# Predictions of a model fitted to DFT for possibly hypothetical materials

the LiScTe2(0001) surface (space group P63/mmc) was studied in ML-r²SCAN, where its ionization potential equals 3.65 eV.
La2TiWO7Cl2 (space group P42/m) was studied in ML-HSE06, where its ε_inf equals 3.98.
Within ML-r2SCAN+U, GaCrMo2O8 (space group P-3m1) (300 K) is found to have a κL (isotopically pure) of 3.6 W/(m K).
Within ML-r2SCAN+rVV10 with HSE06 band edges, the BaSe (100)/CaPtO3 (110) heterojunction is found to have a valence band step from CaPtO3 to BaSe of 0.23 eV.
SrCaMnO4 (space group I4mm) (at 300 K) was studied in ML-r2SCAN+U, where its κL (isotopically pure) equals 6.0 W/(m K).
Within ML-r²SCAN, Ba2Cu(BO3)2 (space group C2/m) is found to have a bulk elastic modulus of 74 GPa.
Within ML-r²SCAN, Sc5TiSn2 (space group Pbam) is found to have an intraband plasma frequency of 1.73 eV.
Hg2BrF2 (space group P-1) was studied in ML-r²SCAN (remark: without LO-TO splitting), where its highest Γ-point phonon frequency equals 390 cm⁻¹.
Within an ML model of the study of a defect (r2SCAN, against HSE06's band edges), the point defect K_i in Hf3GeO8 (space group P-43m) (remark: further charges may be stable) is found to have an energy of formation of the defect with the Fermi energy at the gap centre, in the growth limit that favours it of 8.24 eV.
MgPtAu3ScO6 (space group P6322) was studied in ML-HSE06, where its predicted band-gap energy equals 2.30 eV.
a-As39Se31S30 (at.%) was studied in ML-r²SCAN (remark: a learned potential made the glass), where its εs equals 9.8.
Within an ML model of a dielectric-dependent hybrid + spin-orbit coupling, the SrZr0.5Hf0.5O3–AgTaO3 heterointerface, (001) orientation, at the in-plane lattice constant of Sr0.5Pb0.5SnO3 (remark: this method failed a lab check) is found to have a valence band step from AgTaO3 to SrZr0.5Hf0.5O3 of -1.05 eV.
CaScF5 (space group C2/c) (300 K) was studied in ML-r²SCAN, where its κL (isotopically pure) equals 2.71 W/(m K).
Ca2La7In2Ge8 (space group P-6m2) was studied in ML-r²SCAN, where its predicted band-gap energy equals 0.00 eV.
Ba3CaHfO6 (space group P21) was studied in ML-HSE06, where its ε_inf equals 3.70.
Within ML-r2SCAN+rVV10, Ru (0001) on top of wurtzite-structured GaN (10−10) (remark: this method failed a lab check) is found to have an interface separation energy of 2.53 J/m².